Estimated by a model fitted to DFT

We ran ML-r2SCAN+rVV10 on I4/mmm Y2BiO2(001) on F-43m CuCl(110) (remark: this method failed a lab check: work of separation) and found that its work of separation is 1.98 J/m².
When a Ti2InN(0001)/SrBiO3(011) stack is calculated with ML-r2SCAN+rVV10 (remark: this method failed a lab check: work of separation), the work of separation is 4.59 J/m².